{"formula": "cubic V6Mg4N12Te", "sg": "I-43m, #217", "xc": "ML-r2SCAN meta-GGA", "electron polaron binding [meV]": 93}
{"formula": "hexagonal TlSb4O6Br", "sg": "P6/mmm, #191", "xc": "ML-r²SCAN+rVV10", "electron mass (in the ab plane) [m_e]": 0.63}
{"formula": "orthorhombic Pd5Ag2Si3 (palladium silver silicide)", "sg": "Cmcm, #63", "xc": "ML-r2SCAN meta-GGA", "states at Fermi level [per eV per atom]": 0.270}
{"formula": "CaMgCd4Se3S3", "sg": "Cmc21", "xc": "ML-r2SCAN meta-GGA", "vibrational free energy (1000 K) [meV/atom]": -436}
{"formula": "orthorhombic Ga3AgP2Se2", "sg": "Fmm2, #42", "xc": "ML-r2SCAN meta-GGA", "density [g/cm³]": 4.95}
{"formula": "C7H7Br2N", "sg": "R-3m", "xc": "ML-r2SCAN meta-GGA", "net moment [μB per atom]": 0.000}
{"formula": "monoclinic Na3TlP2O8", "sg": "C2/m, #12", "xc": "ML-r²SCAN shifted to the HSE06 gap", "direct absorption at 589 nm [per μm]": 0.0}
{"formula": "Tl(0001)/MoN(0001) stack", "xc": "ML-r²SCAN+rVV10", "remark": "this method failed a lab check", "contact angle [degrees]": 0}
{"formula": "triclinic La-Ir-Pd-Rh compound La2Ir2PdRh", "sg": "P1, #1", "xc": "ML-r2SCAN meta-GGA", "reflectance (650 nm) [%]": 60.3}
{"formula": "K2SnS3F2", "sg": "Pnma", "xc": "ML-r2SCAN meta-GGA", "reflectance below the gap": 0.086}
{"formula": "monoclinic TeSe2O6", "sg": "C2/c, #15", "case": "T/K = 300", "xc": "ML-r²SCAN+rVV10", "median lifetime (heat carriers) [ps]": 5.1}
{"formula": "Ca2VO2(PO4)2", "sg": "P21/c", "xc": "ML-r²SCAN+U", "Curie Weiss temperature [K]": 6}